Estimates, from a fitted model

Columns: ML-estimated highest optical phonon frequency [cm⁻¹]; ML-estimated formation enthalpy [eV/atom]; ML-estimated atomic volume Ω [Å³]
LiSeSiN | 900 -1.11 15.4
Ba4Lu2Nb3IO14 | 860 -3.29 16.1
Rb2PdCl4 | 330 -1.65 32
Mo5Se2 | 310 -0.21 17.0
ZrO3 | 970 -2.89 11.6
Lu2Se3 | 200 -2.02 27
Zn2SnS4 | 370 -0.79 22
PdFeO2 | 690 -1.14 11.3
Ca15C19 | 1500 -0.19 16.5
Sr2CaCrO6 | 820 -2.76 13.8
K3Al13O21 | 970 -3.30 12.5
Cd3Fe6In4O22Sr4 | 680 -2.02 12.6
RuGe0.49In0.51 | 250 -0.24 15.0
K2Ba(MoO4)2 | 910 -2.43 17.0
Li2.95N0.05O | 550 -1.51 10.2
AuC2S | 1900 0.35 17.1
Nd7S6Br9 | 280 -2.35 28
K2MnH9 | 2000 -0.12 12.2
Zr1.0104Hf0.0097Si0.9709P0.0058As0.0015O4 | 1000 -3.52 10.9
NdVS3 | 380 -1.74 19.2
La2MnFe0.05Ni0.95O6Pb0.1 | 660 -2.79 11.7
Ni0.92Zr0.08 | 310 -0.19 11.7
LiCe3Pb4 | 230 -0.63 29
Al2AgTe3I | 340 -0.54 32